formula  space group  system  functional  work function [eV]
TiW8  I4/mmm  (118) surface  ML-r²SCAN  4.17
RhZrTe4  P2/c  (001) slab  ML-r2SCAN+rVV10  5.23
V6Ru5Rh  C2/m  (11-1) slab  ML-r²SCAN  4.12
FeCo3Ga2  P4/mmm  (001) slab  ML-r²SCAN  4.27
VMoPd3  C2/m  (21-1) slab  ML-r²SCAN  4.63
Li2CuSb  P63/mmc  (11-21) surface  ML-r²SCAN  3.46
Ca2PdTe  Cmcm  (001) slab  ML-r²SCAN  3.22
CaCoIr  Imma  (101) slab  ML-GGA-PBEsol  2.62